Values estimated by a neural network (not calculations)

ML-r2SCAN+rVV10 run on Zn2AlAs4 in P-42m, tetragonal finished: DOS(E_F) (with SOC) = 0.44 per eV per atom